| crystal | symmetry | method | predicted smallest direct gap [eV] |
|---|---|---|---|
| F2 O2 Rb1 | C2/m | ML-HSE06 | 2.3 |
| F7 Hf1 Y1 | Pmmn | ML-HSE06 | 9.1 |
| ordered Ba$_{0.5}$Sr$_{0.5}$ZnCdI$_{7}$ | P2$_{1}$/c | ML-HSE06 | 2.5 |
| Li6Mn2In3Sb3Te12S4 | C2 | ML-HSE06 | 1.3 |
| Mo1 S4 V1 | P$\bar{4}$2$_{1}$m | ML-r2SCAN+U | 0.5 |
| Ag3 Ga2 P2 S6 Si3 | Cm | ML-HSE06 | 1.6 |
| Ba1 La1 Li1 Mo1 O6 | P2$_{1}$ | ML-HSE06 | 4.0 |
| Ba1 F4 Pd1 | I4/mcm | ML-GW (G0W0 from r2SCAN) | 5.2 |
| RaPbBr4 | P4/nmm | ML-HSE06 | 4.0 |
| Hf1 O7 Pa2 | R$\bar{3}$m | ML-HSE06+D3 | 4.6 |
| Ba1 F6 Te1 | P$\bar{1}$ | ML-HSE06 | 5.7 |
| Ca12Sc2Se19 | C2 | ML-HSE06 | 2.0 |
| Bi3 Nb1 O9 Ti1 | I4mm | ML-HSE06 | 3.5 |
| C$_{11}$H$_{10}$N$_{2}$ | R3m | ML-HSE06+D3 | 3.8 |
| BaLaSbO5 | Pna21 | ML-HSE06 | 4.6 |
| Bi1 K2 Sc1 Se4 | P2/m | ML-HSE06 | 2.5 |